Formula	Symmetry	Method	Debye temperature of the mean phonon frequency [K]
Sr3N2	C2/m	ML-r2SCAN	379
Co6YSr	R-3m	ML-r2SCAN	307
SrCaP2O7	P21/c	ML-r2SCAN+U	898
Y4La2Se3O6	P-1	ML-r2SCAN	480
CuB4ONH7Cl	C2/m	ML-r2SCAN+rVV10	1970
RuBi2LaO8	I4/mmm	ML-r2SCAN	546
Pt3La3O11	Pn-3	ML-r2SCAN	648
Zn3YLaS6	R-3c	ML-r2SCAN+rVV10	360
FeNb2B2	P4/mbm	ML-r2SCAN	671
Rh2LaGe2	I4/mmm	ML-r2SCAN	302
FeMnSrBaO5	Cc	ML-r2SCAN+U	565
MgCaBaP2	Cmc21	ML-r2SCAN+rVV10	367
TaAg3F8	I422	ML-r2SCAN	437
Au3VLu4F24	P-1	ML-r2SCAN	509
Co4V2PuSi3	P-6m2	ML-r2SCAN	473
HAl2VO6	R3	ML-r2SCAN+U	1100